Machine-learning estimates, not calculations

At the estimated r2SCAN+rVV10 level, LuMg(111) covered by RuO$_2$(110) shows a work of separation per unit area of 5.26 J m⁻². At the estimated r2SCAN+rVV10 level, t-HfO$_2$(101) covered by WC(10-11) (remark: this method failed a lab check: work of separation) shows a work of separation per unit area of 2 J m⁻².